Surrogate-model predictions for possibly hypothetical materials (not calculations).

crystal & space group & system & functional & remark & result \\
\hline
Sr$_{2}$AlHO$_{3}$ & No. 107 & - & ML-hybrid DFT (HSE06) & - & predicted band gap 5.07 eV \\
amorphous Ag77Al14B9 oxide & - & - & ML-r2SCAN with HSE06's shift & a learned potential made the glass; this method failed a lab check & predicted Tauc gap 2.22 eV \\
amorphous La72Fe28 oxide & - & - & ML-r2SCAN+rVV10 & a learned potential made the glass & Young's modulus 79 GPa \\
CdAlSbSe & Pca21 & (010) surface & ML-r2SCAN+rVV10 & - & ionization potential 5.19 eV \\
CaZnGeO4 & Pnma & neutral Ca vacancy, Ca-rich & ML-DFT (r2SCAN) & - & formation energy 10.73 eV \\
Sc$_{2}$B$_{3}$N$_{2}$(101) & No. 65 & - & ML-DFT (r2SCAN) & - & work function 2.93 eV \\
SrFe$_{2}$In$_{3}$ & No. 63 & - & ML-DFT (r2SCAN) & - & plasma frequency 1.93 eV \\
SrMgMoSn$_{2}$ & No. 123 & - & ML-DFT (r2SCAN) & - & plasma frequency 2.88 eV \\
CoSi$_{2}$ (110)/1L-phosphorene junction & - & - & ML-r2SCAN+rVV10 with HSE06 band edges & this method failed a lab check & electron barrier 0.58 eV \\
In4SnS7 & Pc & (010) surface, from the bulk band edges & ML-r2SCAN+rVV10 & - & ionization potential 6.29 eV \\
melt-quenched amorphous (SiO$_{2}$)$_{0.82}$(MgO)$_{0.18}$ & - & - & ML-DFT (r2SCAN) & a learned potential made the glass & formation energy -2.90 eV/atom \\
melt-quenched amorphous Ga$_{14}$As$_{11}$Sb$_{36}$Te$_{39}$ & - & - & ML-hybrid DFT (HSE06) & a learned potential made the glass & predicted gap without tail states 1.32 eV \\